Estimated by a model fitted to DFT

{"compound": "bixbyite Y2O3", "system": "silver substituting for yttrium adjacent to interstitial beryllium", "method": "surrogate HSE06", "remark": "shallow levels aren't counted", "transition level ε(0/2−) measured from the VBM [eV]": 5.04}
{"compound": "α-Al2O3", "system": "chlorine substituting for oxygen adjacent to niobium substituting for aluminum", "method": "ML-estimated HSE06", "remark": "shallow levels aren't counted", "transition level ε(1+/0) measured down from the CBM [eV]": 1.72}
{"compound": "zincite (ZnO)", "system": "tin substituting for zinc adjacent to zirconium substituting for zinc", "method": "ML-estimated HSE06", "pairing energy (Sn_Zn• + Zr_Zn•• → (Sn_Zn-Zr_Zn)•••, positive if bound) [eV]": -0.9}
{"compound": "ZrSiO4", "space_group": "I41/amd", "system": "Be on Si's site next to Sc on Si's site", "method": "ML-predicted HSE06", "pairing energy (neutral defects, positive if bound) [eV]": 1.34}